formula & space group & method & estimated bandgap energy [eV] \\
\hline
CsMgScSe$_3$ & Cmcm & ML-HSE06 & 2.82 \\